Surrogate-model predictions for possibly hypothetical materials (not calculations)

Task: estimate the ML-r²SCAN with hybrid band edges result for the amorphous ScO1.29N0.14–AlGaAs2 interface (remark: a learned potential made the glass; this method failed a lab check).
Answer: electron barrier 1.14 eV

Task: estimate the ML-r²SCAN with HSE06 band edges result for VB2 on AlGaN2(000-1) (remark: this method failed a lab check).
Answer: electron barrier 1.65 eV

Task: estimate the ML-r2SCAN meta-GGA result for LiBa4CuO4(CO3)2 (space group I-42m).
Answer: electronic permittivity 3.66

Task: estimate the ML-r2SCAN meta-GGA result for a neutral missing C atom (v_{C}) in Zr2USc3C6 (zirconium uranium scandium carbide) (space group P63/mcm) (C-rich).
Answer: formation energy 0.72 eV

Q: What does ML-r2SCAN meta-GGA give for the (221) face of Co3Ga intermetallic (space group Fm-3m)?
A: The work function is 4.50 eV.

Q: What does ML-r²SCAN+rVV10 with HSE06 band edges give for half-Heusler YPtSb(110)/perovskite GdScO3(100) (remark: 4f levels left out)?
A: The valence offset (film less substrate) is 3.95 eV.

Task: estimate the ML-DFT (PBEsol) result for the Ta4NbV3Ir4O28(01-12) surface (space group R-3m).
Answer: surface energy 0.96 J/m2

Q: What does ML-r2SCAN meta-GGA give for the (001) surface of LaCaPd3Ge2 (space group Pmma)?
A: The adsorption energy of H by r2SCAN is -0.51 eV.

Q: What does ML-r²SCAN+rVV10 with HSE06 band edges give for the cubic PdCu3(100)/chalcopyrite CaGeN2(001) contact (remark: this method failed a lab check)?
A: The electron barrier is 2.60 eV.

Task: estimate the ML-r²SCAN+rVV10 result for Y6Si2TeSe3 (space group C2/m).
Answer: shear modulus 48.6 GPa

Q: What does ML-r²SCAN+rVV10 give for Ba2Ag2ThTe5 (barium silver thorium telluride) (space group C2/m)?
A: The bulk modulus is 37.1 GPa.

Task: estimate the ML-HSE06 hybrid DFT result for NaHoF6 (sodium holmium fluoride) (space group R-3).
Answer: electronic permittivity 1.93